Predictions of a model fitted to DFT for known or invented materials (not calculations):

Rb2SeBr6 (space group Fm-3m, No. 225) was studied in ML-HSE06, where its estimated Eg^dir equals 2.57 eV. Ca3Zn8In3Ag8 (space group P6_3/mmc, No. 194) was studied in ML-r2SCAN, where its spectral reflectance R(λ) at 633 nm equals 73.7 %.